Surrogate-model predictions

h-BN (P63/mmc), Mg on B's site next to a vacancy of N / ML-estimated HSE06 (remark: shallow levels aren't counted) / transition level for +1/0 relative to the VBM 1.14 eV
bixbyite In2O3, Ge in place of one In atom beside Ba on the In site / ML-HSE06 (remark: shallow levels aren't counted) / energy of the +1/0 transition above the valence band top 0.67 eV
3C-SiC, Fe atom occupying a C site next to interstitial Cr / surrogate HSE06 (remark: shallow levels aren't counted) / transition level for +3/+2 relative to the VBM 0.2 eV
cubic GaAs, Ga monovacancy directly beside Sr substituting for Ga / ML-estimated HSE06 / binding energy with pair and constituents neutral 1.41 eV
monoclinic HfO2 (P21/c), substitutional La on the Hf sublattice next to an extra, interstitial N atom / surrogate HSE06 (remark: shallow levels aren't counted) / E_C − ε(-2/-4) 1.77 eV
low quartz (SiO2), F_O substitutional defect in the first coordination shell of an interstitial Li atom / ML-HSE06 (remark: shallow levels aren't counted) / +2/0 level, VBM-referenced 3.75 eV
orthorhombic Si2N2O, Fe on Si's site next to Re on Si's site / surrogate HSE06 / energy gain upon Fe_Si(-2) + Re_Si(0) → Fe_Si–Re_Si(-2) 0.59 eV
Ge (Fd-3m), substitutional Ca on the Ge sublattice diffusing with a Ge vacancy [+2], diamond-cubic / estimated HSE06 / long-range migration barrier 1.62 eV
β-Ga2O3, complex of a single Mo atom replacing Ga and Zr on the Ga sublattice at nearest-neighbour separation / estimated HSE06 (remark: shallow levels aren't counted) / +2/+1 charge-state transition energy above the VBM 2.76 eV
Hf0.5Zr0.5O2 in hafnia's polar orthorhombic form, with Hf and Zr in alternate (001) planes, Mg on Hf's site next to interstitial Mn / ML-estimated HSE06 (remark: shallow levels aren't counted) / transition level above valence band (+4/+3) 0.93 eV
C (Fd-3m), Mg on C's site next to interstitial Cr / ML-estimated HSE06 (remark: shallow levels aren't counted) / thermodynamic charge transition level (0/-1) from the valence band 4.08 eV
hafnon, HfSiO4, +5 state of As on interstitial sites / ML-predicted HSE06 / migration energy 1.64 eV